Output of a DFT surrogate for known or invented materials.

compound, symmetry, functional, remark, result
SrCuBi2, P4/nmm, ML-r2SCAN+rVV10, -, DOS at the Fermi level 0.459 per eV per atom
Ag4Rh2IrPt, I4/mmm, ML-r2SCAN meta-GGA, -, cohesive energy 4.23 eV atom⁻¹
BaPt(SeO3)2, C2/c, ML-GW (G0W0@r2SCAN), -, estimated smallest direct gap including spin–orbit coupling (SOC) 4.49 eV
Ca6Sn2NF, Fm-3m, ML-r2SCAN+rVV10 shifted to the HSE06 gap, -, RI (long-wavelength limit) 3.69
La2Ni3AuW4, P-4m2, ML-r2SCAN meta-GGA, -, spin polarization of the current 5 %
melt-quenched amorphous As13Ge18Te53Ti16, -, ML-r2SCAN+rVV10, a learned potential made the glass, average bond length 2.638 Å
LaIr2PN, Cmcm, ML-r2SCAN meta-GGA, -, imaginary part of the interband dielectric function at 1.25 eV 22.8
BaPdAu5P2, P4/mmm, ML-r2SCAN meta-GGA, -, density of electronic states at εF 0.264 per eV per atom